Estimated by a model fitted to DFT

monoclinic hafnia, vacancy-Cu pair (V_Hf–Cu_i) by surrogate DFT-HSE06 -> pairing energy (positive = bound) for E_F at the CBM 1.54 eV
diamond cubic silicon, Ag-N pair (Ag_Si–N_i) by ML-predicted DFT-HSE06 -> pairing energy (positive = bound) for Ag_Si^{×} + N_i^{•} ⇌ (Ag_Si-N_i)^{•} 1.16 eV
3C-silicon carbide (F-43m), Ti-N pair (Ti_C–N_i) by ML-DFT-HSE06 (remark: shallow levels aren't counted) -> E(2+/1+) - E_VBM 0.63 eV
α-quartz silica (P3221), B-Li pair (B_Si–Li_Si) by estimated DFT-HSE06 -> pairing energy (positive = bound) for B_Si′ + Li_Si′′ ⇌ (B_Si-Li_Si)′′′ -0.74 eV
corundum (aluminum oxide), F-O pair (F_O–O_i) by surrogate DFT-HSE06 -> pairing energy (positive = bound) for F_O^{•} + O_i′′ ⇌ (F_O-O_i)′ 2.13 eV
wurtzite gallium nitride (P63mc), diffusion of the O_N-V_N complex, neutral charge state by ML-estimated DFT-HSE06 -> migration barrier 4.21 eV